# Values estimated by a neural network for possibly hypothetical materials

ML-r2SCAN run on La3Eu3CdS9O2 (space group Pnma, orthorhombic) finished: log moment slope with log volume = 0.1
ML-r2SCAN run on CuCa(SO4)2 (space group P2_1/c, monoclinic) finished: log moment slope with log volume = 0.0
ML-r2SCAN run on Pr2MgRuO6 (space group P2_1/c, monoclinic) (remark: 4f moments left out) finished: log moment slope with log volume = 0.2
ML-r2SCAN run on Sc2Mn3Fe3Si3Te6 (space group P6/mmm, hexagonal) finished: log moment slope with log volume = 0.6
ML-r2SCAN run on Mn2TiGa (space group P4/mmm, tetragonal) finished: log moment slope with log volume = 1.4
ML-r²SCAN+U run on colquiriite-type LiCaCrF6 finished: log moment slope with log volume = 0.0
ML-r2SCAN run on MoMn2Zr9 (space group P4/mmm, tetragonal) finished: log moment slope with log volume = 1.2